Machine-learning estimates, not calculations

zinc-blende Si0.5Ge0.5 [F-43m, no. 216], As_Si-Sn_Si associate, compositionally ordered alloy by ML-estimated HSE06 -> binding energy (> 0 is attractive) for neutral defects 0.01 eV
diamond-cubic Ge [Fd-3m], K on Ge's site next to interstitial Cu by ML-predicted HSE06 -> binding energy (> 0 is attractive) for K_Ge^{-2} + Cu_i^{+1} ⇌ (K_Ge–Cu_i)^{-1} 0.93 eV
α-Al2O3 [R-3c], Be on Al's site next to interstitial Cr by estimated HSE06 -> binding energy (> 0 is attractive) for Be_Al^{0} + Cr_i^{+3} ⇌ (Be_Al–Cr_i)^{+3} 1.46 eV
monoclinic zirconium oxide [P21/c, no. 14], Nb_Zr-O_Zr associate by ML-estimated HSE06 (remark: shallow levels aren't counted) -> ε(-1/0) − E_v 3.1 eV
β-gallia, V_O-Ga_i associate by ML-predicted HSE06 -> binding energy (> 0 is attractive) for V_O^{0} + Ga_i^{+1} ⇌ (V_O–Ga_i)^{+1} 1.12 eV
α-beryllium monoxide, B_Be-Zn_Be associate by ML-predicted HSE06 -> binding energy (> 0 is attractive) for B_Be^{+1} + Zn_Be^{0} ⇌ (B_Be–Zn_Be)^{+1} 0.17 eV
SnO2 [P42/mnm], Ge migration by the interstitial mechanism, rutile, charge +4 by ML-r2SCAN -> migration barrier 0.52 eV
β-Si3N4 [P63/m], Ba on Si's site next to Hf on Si's site by ML-estimated HSE06 -> binding energy (> 0 is attractive) for Ba_Si^{+1} + Hf_Si^{0} ⇌ (Ba_Si–Hf_Si)^{+1} 0.63 eV
sinoite (disilicon dinitride oxide), C_N-Cd_Si associate by estimated HSE06 -> binding energy (> 0 is attractive) for neutral defects 1.16 eV
rutile (titanium(IV) oxide), La_Ti-La_Ti associate by ML-predicted HSE06 -> binding energy (> 0 is attractive) for La_Ti^{0} + La_Ti^{0} ⇌ (La_Ti–La_Ti)^{0} 0.35 eV
m-hafnium dioxide, Cu_Hf-Nb_Hf associate by ML-predicted HSE06 -> binding energy (> 0 is attractive) for Cu_Hf^{0} + Nb_Hf^{+1} ⇌ (Cu_Hf–Nb_Hf)^{+1} 0.27 eV
zinc-blende CdTe [F-43m], Sn on Cd's site next to interstitial Mn by estimated HSE06 -> binding energy (> 0 is attractive) for Sn_Cd^{0} + Mn_i^{+1} ⇌ (Sn_Cd–Mn_i)^{+1} 0.51 eV
cubic BAs [F-43m], C on As's site next to Fe on B's site by surrogate HSE06 -> binding energy (> 0 is attractive) for C_As^{-1} + Fe_B^{+1} ⇌ (C_As–Fe_B)^{0} 1.19 eV
BN [F-43m], Y on B's site next to a vacancy of N by ML-estimated HSE06 (remark: shallow levels aren't counted) -> ε(+2/+3) − E_v 0.77 eV
diamond (carbon), Al_C-Li_i associate by estimated HSE06 -> binding energy (> 0 is attractive) for neutral defects 5.63 eV
zinc-blende InP [F-43m], interstitial Cr next to interstitial Mn by ML-estimated HSE06 (remark: shallow levels aren't counted) -> ε(0/+1) − E_v 1.17 eV